Approximate values: calculated results with some random noise added.

Evaluating the solute-vacancy binding energy (positive when binding is favorable) for Mn migration by the vacancy mechanism in W (Im-3m, bcc, on W's site, paired with a vacancy of W) with approximate r2SCAN gives about 0.14 eV.
Question: For a silicon–fluorine defect pair (Si$_\text{Hf}$–F$_\text{O}$) in hafnon (hafnium silicate), what is the (+1/0) CTL above the VBM in approximate PBE0? Answer: about 5.29 eV.
As for a silicon–hafnium defect pair (Si$_\text{Al}$–Hf$_\text{Al}$) in wurtzite aluminum nitride (P6$_{3}$mc), the lowest energy found relative to the nearest-neighbour configuration for defects 4.37 Å apart in charge state +2 with approximate r2SCAN comes out at -0.20 eV.
Result for a vacancy–magnesium defect pair (Vac$_\text{O}$–Mg$_\text{Hf}$) in m-hafnia, approximate r2SCAN level, (0/-1) CTL above the VBM: 3.61 eV.
The approximate HSE06 data give the energy to transfer the dopant from the Si$_{0.5}$Ge$_{0.5}$ interior to the interface for Si$_{0.5}$Ge$_{0.5}$ on (001) Si with Be substitution for either Ge or Si at the interface (impurity sheet density 1.69×10¹⁴ cm⁻²) (remark: the alloy is an ordered stand-in) as about 0.12 eV.
Modelling a nitrogen–fluorine defect pair (N$_\text{i}$–F$_\text{O}$) in monoclinic hafnia (remark: F_O–N_i can rearrange into a lower defect; N_i can rearrange into a lower defect) with approximate HSE06, one finds that the pairing energy (neutral defects, energy cost of separating the pair) is about 3.4 eV.
This section concerns InBr(010)/SrGd$_{2}$O$_{4}$(001) (remark: 4f levels left out), whose conduction band offset E$_{c}$(film) − E$_{c}$(substrate) in approximate r2SCAN+rVV10 with HSE06 band edges is about -1.46 eV.
In this work, the pairing energy (neutral defects, energy cost of separating the pair) for a hydrogen–magnesium defect pair (H$_\text{i}$–Mg$_\text{Al}$) in rhombohedral perovskite LAO at the approximate HSE06 level is 5.57 eV.
Within approximate HSE06, the energy barrier for migration along [0 0 1] for interstitial chromium (Cr$_\text{i}$) diffusion in polar orthorhombic hafnia (q = 0, unpaired electrons: 2) (remark: If the spin changes on the way, to 4 unpaired electrons, the barrier in r2SCAN could be as low as 1.75 eV; If the spin changes on the way, to 4 unpaired electrons, the barrier in HSE06 could be as low as 1.60 eV) comes to about 2.09 eV.
The entry for P on Si's site next to S on Si's site in diamond cubic Si (Fd-3m) records the approximate HSE06 pairing energy (neutral defects, energy cost of separating the pair) as about 1.8 eV.
As for the In$_{0.25}$Ga$_{0.75}$As/GaAs(001) heterojunction with an interfacial O_As defect (impurity sheet density 0.78×10¹⁴ cm⁻²), the energy to transfer the dopant from the In$_{0.25}$Ga$_{0.75}$As interior to the interface with approximate r2SCAN comes out at about 0.13 eV.
As for Li as an interstitial at the interface of Si0.5Ge0.5 on Ge(001) (0.78×10¹⁴ per cm²) (remark: the alloy is an ordered stand-in), the energy to transfer the dopant from the Si$_{0.5}$Ge$_{0.5}$ interior to the interface with approximate r2SCAN comes out at about 0.17 eV.
With approximate HSE06 + SOC, the valence band offset E$_{v}$(first layer) − E$_{v}$(second layer) for the In$_{0.625}$Al$_{0.375}$As$_{0.75}$Sb$_{0.25}$/Al$_{x}$Ga$_{1-x}$Sb (x = 0.4375) heterojunction on GaSb(001) is -0.2 eV.
Here the energy to transfer the dopant from the GaAs interior to the interface for H_i at the In$_{0.25}$Ga$_{0.75}$As/GaAs(001) heterointerface (impurity sheet density 1.56×10¹⁴ cm⁻²) is given by approximate r2SCAN as about -0.1 eV.
In the approximate HSE06 description of a vacancy–boron defect pair (Vac$_\text{Si}$–B$_\text{Ge}$) in zinc-blende Si$_{0.5}$Ge$_{0.5}$ (compositionally ordered alloy), the pairing energy (neutral defects, energy cost of separating the pair) is 0.42 eV.
For reference, the approximate HSE06 metastable (+2/+1) CTL below the CBM for Al on Zn's site next to interstitial H in ZnTe (F-43m) is about 0.88 eV.
Evaluating the upper limit on E$_{mig}$ for 3D diffusion for interstitial tin (Sn$_\text{i}$) diffusion in hexagonal lanthana (q = 0) with approximate r2SCAN gives 1.56 eV.
